Neural-network predictions for real and hypothetical materials (not first-principles results)

formula & symmetry & system & method & remark & result \\
\hline
Zn$_{3}$Ta$_{6}$Hf$_{5}$C$_{5}$N$_{2}$(21-30) surface & P6$_{3}$/mcm & - & ML-r2SCAN meta-GGA & - & electron work function 3.67 eV \\
Bi$_{3}$Sr(110) surface & Pm-3m & - & ML-r²SCAN+rVV10 & - & electron work function 3.89 eV \\
Zr$_{3}$Cd/a-ZrO$_{2}$ & - & - & ML-r2SCAN meta-GGA & a learned potential made the glass & unrelaxed W$_{sep}$ 3.32 J/m^2 \\
Ca(001) coating on Si-ended Mo$_{3}$Si(110) & - & - & ML-r²SCAN+rVV10 & this method failed a lab check & ideal work of separation 2.00 J/m^2 \\
K2CeBiS4 & P2/m & S on Ce's site & ML-DD-RSH-CAM & further charges may be stable & E(1+/0) - E$_{VBM}$ 1.16 eV \\
Pd$_{5}$Ni & P-1 & - & ML-r2SCAN meta-GGA & - & plasma frequency 5.05 eV \\
IrMo/a-ZrO$_{2}$, interfacial oxygen 2 nm⁻² & - & - & ML-r2SCAN meta-GGA & a learned potential made the glass & unrelaxed W$_{sep}$ 3.18 J/m^2 \\
Pr3Pt3Al4 & I-43d & - & ML-r2SCAN meta-GGA & - & formation energy -0.98 eV/atom \\
MgTb$_{2}$S$_{4}$ & I-42d & - & ML-r²SCAN, quasi-harmonic to first order & - & r²SCAN orientation-averaged coefficient of linear thermal expansion at 300 K 14.1 ppm/°C \\
Rh$_{3}$LaSb(010) surface & Cmcm & - & ML-r2SCAN meta-GGA & - & E$_{surf}$ 1.30 J/m^2 \\
Al$_{3}$MgCa$_{3}$Ge$_{2}$(21-30) surface & P-62m & - & ML-r²SCAN+rVV10 & - & electron work function 3.31 eV \\
FeMgMn$_{2}$O$_{6}$ & R3 & - & ML-r²SCAN+U & - & shear modulus of elasticity 91 GPa \\
IrRbKBr$_{6}$ & C2 & - & ML-HSE06 hybrid DFT & - & ion-clamped dielectric constant 3.51 \\
BaPo$_{2}$O$_{5}$ & P-1 & V$_{Ba}$ migration, ion charge: 2, path: the easiest & ML-r²SCAN on a learned potential's paths & - & migration energy 1.68 eV \\
Ga(010) coating on V-ended SrVO$_{3}$(001) & - & - & ML-r²SCAN+rVV10 & this method failed a lab check & ideal work of separation 1.00 J/m^2 \\
amorphous Fe$_{0.64}$Si$_{0.16}$Nb$_{0.12}$B$_{0.08}$ & - & - & ML-r2SCAN meta-GGA & a learned potential made the glass; the modulus is about 15% above a fully relaxed glass's & Young's modulus E 159 GPa \\
ML PdS$_{2}$ supported on Cu(111) & - & - & ML-r²SCAN+rVV10 & - & unrelaxed work of adhesion 1.29 J/m^2 \\
amorphous Cu83P11O6 oxide & - & - & ML-r²SCAN+rVV10 & a learned potential made the glass & energy of formation ΔE$_{f}$ -1.40 eV/atom \\
Y$_{2}$(Si$_{3}$H$_{2}$O$_{6}$)$_{3}$·6H$_{2}$O & R32 & - & ML-r²SCAN+rVV10 & - & shear modulus of elasticity 21.3 GPa \\
MgSc7V7O28(SO4) & Cm & - & ML-HSE06 hybrid DFT & - & estimated band gap 4.45 eV \\
GeV$_{2}$O$_{5}$(011) surface & Fddd & from the bulk band edges & ML-r²SCAN+U & - & ionization potential 5.51 eV \\
Tl$_{2}$ZrHf$_{2}$KSe$_{3}$ & P4/nmm & - & ML-DFT (PBEsol) & - & shear modulus of elasticity 24.7 GPa \\
Nb$_{4}$N$_{5}$/BAs(110) interface & - & - & ML-r²SCAN with HSE06 band edges & this method failed a lab check & E$_{c}$ − E$_{F}$ at the interface 1.52 eV \\
indium in silver at 800 K & - & - & ML-r2SCAN meta-GGA & - & intergranular segregation free energy -0.11 eV \\